Estimates, from a fitted model

For each compound: ML-estimated formation enthalpy [eV per atom]; ML-estimated total thermal conductivity [W/(m K)]; ML-estimated characteristic Debye temperature [kelvin]; ML-estimated bulk modulus [GPa]
HoOs2: -0.31 10.5 270 220
Pr3Si2BrO8: -3.48 1.89 410 110
HfAg3: -0.08 45.8 240 120
BaCl2O6: -0.89 1.56 230 27
VN3: -0.13 13.8 510 73
Ca2Zr3O8: -3.69 3.86 530 140
Hf2Eu2O7: -3.71 2.76 440 180
Si4.222O0.95S0.05: -0.56 10.3 500 73